Please note that all values here are machine-learned estimates of the indicated method's results, not actual calculations or measurements. Some random noise has been added.

What does surrogate HSE06 give for the trapping energy (energy released when the neutral cluster binds one more neutral interstitial) of the Al interstitial attached to a single PV defect in Si (Fd-3m)? 6.09 eV.
The film-substrate work of separation (including relaxation, with the impurity remaining on the surface where it is more stable) obtained with surrogate r2SCAN for the interface between Cr(110) and VN(110) (rock salt structure) containing a sheet density of 8.4e14 S atoms per cm² (remark: not checked against measurements) is 1.0 J/m2.
Next is Nb3Ge on Ge(110) with a substitutional Bi atom at the interface (remark: an idealized interface), where surrogate r2SCAN puts the dopant segregation energy at about -1.2 eV.
What does surrogate r2SCAN give for the bulk-to-interface transfer energy (dopant energy at the best interface site minus that in the semiconductor) of the Fe interstitial at the Si(001) face beneath a layer of NiGe (remark: an idealized interface)? about -2.6 eV.
For Rh(111) deposited over a sheet density of 8.1e14 Mn atoms per cm² on monazite-type LaPO4(010) (remark: this method failed a lab check: a work of adhesion's change between two substrates), the relaxed work of separation (impurity left on the energetically preferred surface) at the surrogate r2SCAN+rVV10 level of theory is 0.8 J/m².
This section concerns the Bi(0001)/Sc-ended aluminium diboride-type ScB2(0001) boundary decorated with Si at a coverage of 0.86 ML (remark: not checked against measurements), whose interfacial work of separation in surrogate r2SCAN is 1.1 J/m2.
This section concerns the vanadium interstitial and Al at a site normally held by Ge side by side in SiGe (remark: all defects neutral), whose binding energy in surrogate HSE06 is 1.64 eV.
The surrogate r2SCAN number for the relaxed separation work (lower of the values for leaving the impurity on the film or on the substrate) of the TiN(001)/rock salt-type TaN(110) interface with Cr at 0.62 monolayer coverage (remark: not checked against measurements) is 2.56 J/m².
Checked the surrogate r2SCAN+rVV10 work of separation for K-ended KMgF3(001) (cubic perovskite structure) covered first with a sheet density of 5.3e14 O atoms per cm² and then with Au(111) (remark: this method failed a lab check: a work of adhesion's change between two substrates) and got 0.4 J/m².
